# ML estimates (not calculations)

With ML-r²SCAN, we obtain for ZrFeCo11 (Imm2) a D(E_F) of 0.78 per eV per atom. With ML-r²SCAN, we obtain for Pb2Ag9Ge (P4/mmm, no. 123) a D(E_F) of 0.303 per eV per atom. With ML-r²SCAN, we obtain for Ta2Mn3Ir (R-3m) a D(E_F) of 0.74 per eV per atom. Calculations on Ba2CuAgP (P2_1/m, no. 11) with ML-r²SCAN+rVV10 yield a D(E_F) of 0.439 per eV per atom. With ML-r²SCAN, we obtain for Mn3Cr2Sb21As14 (R3, no. 146) a D(E_F) of 0.186 per eV per atom. With ML-r²SCAN, we obtain for Ba2AgAl3 (Fmmm, no. 69) a D(E_F) of 0.696 per eV per atom. Calculations on YMg2V4Ga6 (I4/mmm, no. 139) with ML-r²SCAN yield a D(E_F) of 0.314 per eV per atom. With ML-r²SCAN, we obtain for SrZn2GaSi (I4mm, no. 107) a D(E_F) of 0.216 per eV per atom. With ML-r²SCAN+rVV10, we obtain for Sr2Ag4InBi3 (P-4m2, no. 115) a D(E_F) of 0.283 per eV per atom. With ML-r²SCAN+rVV10, we obtain for Ta2PtS6 (C2/m) a D(E_F) of 0.115 per eV per atom. Calculations on La3Au2Sn4 (P-3m1, no. 164) with ML-r²SCAN yield a D(E_F) of 0.506 per eV per atom. With ML-r²SCAN, we obtain for Sm2Y17H3 (R-3m, no. 166) a D(E_F) of 0.84 per eV per atom. Calculations on Ce6NiRhIr2 (P-6, no. 174) with ML-r²SCAN yield a D(E_F) of 1.44 per eV per atom. With ML-r²SCAN+rVV10, we obtain for Ba2Ni2O (R-3m, no. 166) a D(E_F) of 0.542 per eV per atom. Calculations on TaMnFeSnB8 (P-3m1, no. 164) with ML-r²SCAN yield a D(E_F) of 0.243 per eV per atom. Calculations on Mo3WCo4 (Pmmm, no. 47) with ML-r²SCAN yield a D(E_F) of 0.549 per eV per atom. Calculations on YCo2Rh2B4 (P4mm, no. 99) with ML-r²SCAN yield a D(E_F) of 0.350 per eV per atom. Calculations on Ag3CsAl8 (C2/m, no. 12) with ML-r²SCAN+rVV10 yield a D(E_F) of 0.320 per eV per atom. With ML-r²SCAN, we obtain for Zr4Al18ZnNi6 (P4/mmm, no. 123) a D(E_F) of 0.309 per eV per atom. Calculations on Hf4V9SnRhC5 (P-6m2, no. 187) with ML-r²SCAN yield a D(E_F) of 0.570 per eV per atom. With ML-r²SCAN, we obtain for ErRu4As12 (Im-3) a D(E_F) of 0.363 per eV per atom. Calculations on Nb4NiP (P4/mcc) with ML-r²SCAN yield a D(E_F) of 0.79 per eV per atom. With ML-r²SCAN, we obtain for Sc3OsMn8 (P1, no. 1) a D(E_F) of 0.73 per eV per atom. Calculations on CaPt3Sb3 (P6_3/m, no. 176) with ML-r²SCAN+rVV10 yield a D(E_F) of 0.562 per eV per atom.